Estimates from a network trained on simulations for real and hypothetical materials (not simulated directly):

ML-r2SCAN+rVV10 run on Rh5Ga4Sn (C2/m) finished: bulk elastic modulus = 199 GPa
ML-r2SCAN with hybrid band edges run on GaN covered by a-Al₀.₉Si₀.₁N₁.₀₃ (remark: a learned potential made the glass; this method failed a lab check) finished: electron injection barrier = 1.13 eV
ML-r2SCAN run on amorphous Sb18Ge11Te71 (remark: a learned potential made the glass) finished: static dielectric constant = 39.1
ML-HSE06 run on CuInS₂ (I4̄2d), F_S (remark: further charges may be stable) finished: acceptor ionization energy (0/−1) = 1.20 eV